Surrogate-model predictions

formula & symmetry & case & method & result \\
\hline
hafnon (HfSiO4) & - & Si substituting for Hf directly beside interstitial C & ML-predicted HSE06 & binding energy of the complex formed via Si_Hf(0) + C_i(-2) → Si_Hf–C_i(-2) 2.61 eV \\
bixbyite Y2O3 & - & one Y atom in place of a host O atom and the C interstitial side by side & ML-estimated HSE06 & binding energy of the 0 complex 2.94 eV \\
wurtzite GaN & - & substitutional B on the Ga site and a single B atom replacing Ga on neighbouring sites & estimated HSE06 & binding energy (positive if they attract) (B_Ga(0) + B_Ga(0) → B_Ga–B_Ga(0)) -0.05 eV \\
HfO2 & Pca21 & W occupying one Hf site next to one O atom in an interstitial position & surrogate HSE06 & Fermi-level-dependent binding energy at the host's own trapped hole's level -1.22 eV \\
3C-SiC & - & extra K atom between lattice sites and substitutional B on the Si site on neighbouring sites & ML-estimated HSE06 & binding energy in the neutral charge state 2.82 eV \\
diamond-cubic Ge & Fd-3m & complex of a Si_Ge substitution and a Sn_Ge substitution & ML-predicted HSE06 & E_B (neutral) 0.01 eV \\
ZnTe & F-43m & Ta on Zn's site next to interstitial Mn & estimated HSE06 & pair binding energy for a Fermi level at mid-gap 0.05 eV \\
litharge-type SnO & - & Hf_Sn-Mg_Sn pair & surrogate HSE06 & binding energy in the neutral charge state 0.08 eV \\
fluorite CaF2 & - & La substituting for Ca paired with Be at a site normally held by Ca at nearest-neighbour distance & ML-predicted HSE06 & energy gain upon Be_Ca(-1) + La_Ca(+1) → Be_Ca–La_Ca(0) 0.77 eV \\
m-ZrO2 & - & extra K atom between lattice sites with interstitial Be as its nearest neighbour & surrogate HSE06 & defect-pair binding energy for Be_i(+2) + K_i(+1) → Be_i–K_i(+3) -0.15 eV \\
zinc-blende GaP & - & Cu at an interstitial site and one Be atom in place of a host Ga atom side by side & surrogate HSE06 & pair binding energy for a Fermi level at the valence band's top 0.72 eV \\
alpha-quartz SiO2 & P3221 & Br substituting for O immediately neighbouring one S atom in place of a host O atom & ML-estimated HSE06 & association energy for Br_O(-1) + S_O(0) → Br_O–S_O(-1) 0.6 eV \\
zinc-blende GaAs & - & La_Ga-O_i pair & ML-predicted HSE06 & complex binding energy with E_F at the valence band's top 0.29 eV \\
β-Si3N4 & - & Ca on Si's site next to Sc on Si's site & surrogate HSE06 & complex binding energy for total charge -2 -0.3 eV \\
α-Al2O3 & R-3c & Cl on O's site next to Sn on Al's site & surrogate HSE06 & binding energy, neutral complex from neutral partners 3.39 eV \\
2H-AlN & - & substitutional Sn on the Al site next to a single As atom replacing N & ML-predicted HSE06 & binding energy (positive if they attract) (As_N(0) + Sn_Al(+1) → As_N–Sn_Al(+1)) 0.24 eV \\
HfZrO4 & Pc & Na_Zr-O_i complex, an ordered alloy & ML-HSE06 & complex binding energy with E_F at mid-gap -0.12 eV \\
zinc-blende SiGe & F-43m & In on Ge's site next to interstitial H, an ordered alloy & ML-HSE06 & charge-conserving binding energy for In_Ge(-1) + H_i(+1) → In_Ge–H_i(0) 0.72 eV \\
bixbyite In2O3 & Ia-3 & vacancy on the In sublattice paired with interstitial Mn at nearest-neighbour distance & surrogate HSE06 & energy gain upon v_In(0) + Mn_i(+1) → v_In–Mn_i(+1) 4.31 eV \\
diamond cubic Si & - & Bi_Si-Fe_i pair & surrogate HSE06 & complex binding energy, Bi_Si(0) + Fe_i(0) → Bi_Si–Fe_i(0) 0.09 eV \\
rutile GeO2 & P42/mnm & La_Ge substitutional defect immediately neighbouring one Ga atom in place of a host O atom & surrogate HSE06 & energy released by the reaction Ga_O(-1) + La_Ge(-1) → Ga_O–La_Ge(-2) -0.2 eV \\
rutile TiO2 & P42/mnm & nearest-neighbour pair of one Nb atom in place of a host Ti atom and La on the Ti sublattice & ML-estimated HSE06 & binding energy (positive if they attract) (La_Ti(-1) + Nb_Ti(0) → La_Ti–Nb_Ti(-1)) 0 eV \\
c-BAs & - & C on B's site next to In on B's site & ML-HSE06 & binding energy (Fermi level at the valence band's top) 0.27 eV \\
crystalline InGaZnO4, with Ga and Zn ordered in rows & - & La at a site normally held by In with the Sr_In substitutional defect as its nearest neighbour & estimated HSE06 & energy lowering upon pairing, La_In(0) + Sr_In(-1) → La_In–Sr_In(-1) 0.02 eV \\